Crystal, Symmetry, Case, Functional, Lattice thermal diffusivity (D_lat) [mm²/s]
orthorhombic Ga₂Cd₅Sb₂S₅, No. 44, 300 K, ML-r2SCAN+rVV10, 2.89